Machine-learning estimates, not calculations

## rutile TiO2, Sc(i)^+3
ML-estimated HSE06 results
kinetic barrier to long-range diffusion: 0.63 eV

## LiTaO3 [R3c], interstitially diffusing Ca carrying total charge +2, rhombohedral
ML-predicted r2SCAN results
kinetic barrier to long-range diffusion: 1.75 eV

## zinc-blende GaP, +2 state of interstitially diffusing Ni
estimated r2SCAN results
activation energy for migration: 0.81 eV

## zinc-blende BAs, Y(B) diffusing via V(B) in charge state -3
ML-predicted r2SCAN results
kinetic barrier to long-range diffusion: 3.91 eV